Estimated by a model fitted to DFT

rutile SnO2 (space group P42/mnm), Al_Sn substitution paired with a Cu interstitial | estimated HSE06 | binding energy (positive if they attract) (Al_Sn(-1) + Cu_i(+1) → Al_Sn–Cu_i(0)) 0.94 eV
bulk 2H-MoS2, W_Mo substitution paired with a Ni_i interstitial | ML-HSE06 | binding energy (positive if they attract) (between neutral defects) -0.05 eV
bixbyite In2O3 (space group Ia-3), single C atom replacing O immediately neighbouring an extra Na atom between lattice sites | ML-predicted HSE06 (remark: shallow levels aren't counted) | ε(0/-1) − E_V 2.6 eV
C (space group Fd-3m), F on the C site paired with a K atom at an interstitial site | ML-estimated HSE06 (remark: shallow levels aren't counted) | +1/0 charge-state transition energy above the VBM 2.08 eV
monoclinic ZrO2 (space group P21/c), Cl on O's site next to interstitial Na | ML-HSE06 (remark: shallow levels aren't counted) | thermodynamic charge transition level (+2/+1) from the valence band 4.68 eV
baddeleyite-type HfO2, complex of a Re atom occupying a Hf site and a S_O substitution | ML-estimated HSE06 | energy released by the reaction Re_Hf(+3) + S_O(+4) → Re_Hf–S_O(+7) -2.05 eV
HfZrO4 (space group Pc), nearest-neighbor pair of nitrogen on the oxygen site and a Cd_Hf substitution, an ordered alloy | surrogate HSE06 | defect-pair binding energy for Cd_Hf(-1) + N_O(+4) → Cd_Hf–N_O(+3) 3.07 eV
rock-salt MgO, +5 state of interstitial P atoms | estimated r2SCAN | long-range migration barrier 3.33 eV